cubic Sr4Lu6O13 (space group #216)
functional: ML-r²SCAN
remark: without LO-TO splitting
top zone-centre optical mode: 627 cm-1